{"compound": "GaAs0.4375Sb0.5625/Al0.0625Ga0.9375As0.3125Sb0.6875 on GaAs(001)", "method": "ML-HSE06 with spin–orbit coupling", "remark": "this method failed a lab check", "hole barrier from the first layer into the second [eV]": -0.12}
{"compound": "Co(0001) on top of LaGaO3(100) (orthorhombic perovskite structure)", "method": "ML-r2SCAN+rVV10", "remark": "this method failed a lab check", "work of separation [J/m²]": 1.58}
{"compound": "tetragonal Tl2SrBr4", "space_group": "I-42d", "method": "ML-DFT-r2SCAN", "estimated band gap [eV]": 3.75}
{"compound": "BiScS3", "space_group": "P21/m", "method": "ML-r2SCAN+rVV10", "mean electron effective mass [m_e]": 0.72}